Properties predicted by machine learning for known or invented materials

[ML-r2SCAN meta-GGA] Ca2Cu4Ga3Pd (P-4m2, tetragonal): plasma frequency = 5.29 eV
[ML-r2SCAN meta-GGA] B3Ru7Zn5 (Pmma, orthorhombic): plasma frequency = 3.67 eV
[ML-r²SCAN, from the Fermi surface] Mg6PdSn2 (P-62m, hexagonal): mean plasma frequency = 5.00 eV
[ML-r2SCAN meta-GGA] Ba2Ni2Zn (P-42m): plasma energy in r2SCAN = 2.70 eV
[ML-r2SCAN meta-GGA] AgNi3Pd3 (P6_3/m, hexagonal): plasma frequency = 4.58 eV
[ML-r2SCAN meta-GGA] Mn3Zr4 (P6_3/m, hexagonal): plasma frequency = 1.90 eV
[ML-r2SCAN meta-GGA] BiRh6SnSr3 (C2/m, monoclinic): plasma frequency = 2.53 eV
[ML-r2SCAN meta-GGA] La3Au3Pt (P2/m): plasma frequency = 3.15 eV
[ML-r2SCAN meta-GGA] GeInIrRh8Sb6 (R-3m, rhombohedral): plasma frequency = 3.69 eV
[ML-r2SCAN meta-GGA] GdRhTe (P6_3mc, hexagonal): plasma frequency = 1.45 eV
[ML-r²SCAN+rVV10] P5ScTi4 (Cmcm, orthorhombic): plasma frequency = 3.38 eV
[ML-r2SCAN meta-GGA] Ag4In2Mg3Zn2 (P-3m1, trigonal): plasma frequency = 6.62 eV